These calculated values have been blurred a little, so none is exact

| Crystal | Space group | Case | Method | Remark | Result |
|---|---|---|---|---|---|
| GaN | P63mc | interstitial Br diffusion, wurtzite, charge +1 | approximate r2SCAN | In r2SCAN a form with the displaced host atom further from the guest, or the host further rearranged, lies up to 0.2 eV below the lowest compact form | hopping barrier for long-range diffusion (within the (0 0 1) plane) 1.3 eV |
| MgO | Fm-3m | C migration by the interstitial mechanism, rock-salt, charge +4 | approximate r2SCAN | - | migration barrier (in all three dimensions) 2.64 eV |
| HfZrO4 | Pc | 0 state of diffusing Co interstitials, ordered ferroelectric, unpaired electrons: 1 | approximate r2SCAN | - | migration barrier (along [1 0 0]) 1.93 eV |
| Sc2O3 | - | C_O with a neighbouring V_O with charge 0, bixbyite | approximate r2SCAN | - | migration barrier (in all three dimensions) 2.53 eV |
| SiC | - | mobile interstitial In [+3], 3C | approximate r2SCAN | - | migration barrier (in all three dimensions) 3.83 eV |
| α-Al2O3 | - | diffusing In interstitials with charge +3 | approximate r2SCAN | - | long-range migration barrier (in all three dimensions) 3.14 eV |
| ZnSe | F-43m | interstitial Ru diffusion, zinc-blende, charge 0, unpaired electrons: 2 | approximate r2SCAN | - | migration energy (in all three dimensions) 0.74 eV |
| LiTaO3 | R3c | migration of interstitial Hf, rhombohedral, charge +4 | approximate HSE06 | - | activation energy for migration (within the (0 0 1) plane) 4.47 eV |